crystal  space group  system  method  filled surface states above valence top [eV]
BaRa3Mn4F24  P21  (100) surface  ML-r2SCAN meta-GGA  0.262
triclinic CsZnVO$_4$·H$_2$O  P1  (010) face  ML-r2SCAN meta-GGA  0.323
TiCaO3  R-3c  (0001) surface  ML-r2SCAN meta-GGA  0.151
monoclinic Sr$_2$ScF$_7$  P2$_1$/c  (001) face  ML-r2SCAN meta-GGA  0.385